Throughout this document, values are a machine-learned model's estimates of what the named functional would produce, not calculations or measurements. Some random noise has been added.

For the dopant-decorated vacancy S4V in Si with interstitial Ti attached, we find the ML-HSE06 trapping energy (energy released when the neutral cluster binds one more neutral interstitial) to be 0.8 eV.
The ML-r2SCAN functional places the interfacial dopant segregation energy for a single Pd interstitial at the boundary between Ge(001) and a film of PdSi (MnP type) (remark: an idealized interface) at -1.9 eV.
The ML-HSE06 functional places the association energy (energy released on pairing, with all species neutral) for a defect pair in quartz-type GeO2 with a single C atom replacing Ge next to Sc at an interstitial site at 1.7 eV.
What does ML-HSE06 give for the interstitial trapping energy of the vacancy-centred In4V cluster in silicon after capturing N at an interstitial site (remark: all defects neutral)? about 1.7 eV.
With exchange and correlation described by ML-HSE06, the pairing energy (isolated neutral defects minus neutral pair, positive if bound) for N at a site normally held by Si paired with Nb at an interstitial site at nearest-neighbour distance in Si is about 2.2 eV.
For a system consisting of Ce(111)/Sr-ended SrHfO3(101) (orthorhombic perovskite structure) with Mg at 3.8 atoms per nm² between film and substrate (remark: not checked against measurements), the ML-r2SCAN work of separation (relaxed separated slabs minus the joined interface, per unit area, with the impurity on its preferred side) is about 1.49 J/m².
The ML-r2SCAN+rVV10 data give the work of adhesion (energy per area to part the interface into relaxed surfaces, leaving the impurity where the energy is lower) for the Pb(001)/C40-type TaSi2(10-11) junction incorporating S at 0.33 monolayer coverage (remark: this method has passed no lab check, and failed one on pairs that react) as 1.0 J/m².
The ML-HSE06 functional places the neutral-pair binding energy (positive when the pair is more stable than its separate neutral parts) for the nearest-neighbour pair of the vanadium-on-Ge substitution and an interstitial Li atom in SiGe at 0.9 eV.
System: a single F atom replacing O directly beside a single P atom replacing O in crystalline InGaZnO4, with Ga and Zn ordered in rows; functional: ML-HSE06; complex binding energy (sum of the two neutral formation energies minus that of the neutral pair): 1.9 eV.
Entry for a single In atom replacing W in the first coordination shell of the Se monovacancy in monolayer WSe2: ML-HSE06 neutral binding energy (referenced to the two isolated neutral defects, positive if pairing is favoured) = about 1.50 eV.
If you need the binding energy (cost of moving the two defects far apart, all species neutral) for substitutional Sc on the Zn site and Al on the Zn sublattice on neighbouring sites in zinc-blende ZnS, ML-HSE06 gives 0.33 eV.
For Mn at an interstitial site at the plane of contact between V3Si and Si(110) (remark: an idealized interface), the dopant segregation energy (positive if the dopant prefers the semiconductor interior to every interface site) at the ML-r2SCAN level of theory is -2.30 eV.
The cumulative binding energy that ML-HSE06 assigns to a monovacancy with two Si and two As substituted in its first shell in Ge (remark: all defects neutral) is 2.68 eV.
The segregation energy (minimum dopant energy over interface sites minus its energy within the semiconductor) obtained with ML-r2SCAN for the Zn_i defect at the interface of Si(001) with an overlayer of PdGe (remark: an idealized interface) is about -2.6 eV.
For the relaxed film-substrate work of separation for the Cu(111)/β-YF3-type YF3(010) boundary decorated with C at a coverage of 0.40 ML (remark: not checked against measurements), the ML-r2SCAN value is about 0.2 J/m².
If ML-r2SCAN is used for one C atom in an interstitial position at the boundary between Si(001) and a film of HfRh (remark: an idealized interface), the resulting segregation energy (dopant energy at the best interface site minus that inside the semiconductor) is about -3.32 eV.
ML-r2SCAN | an interface between Au (fcc) and Si(110) containing Sb occupying one Si site (remark: an idealized interface) | segregation energy per atom (most stable interface position minus a position inside the semiconductor) | -0.72 eV
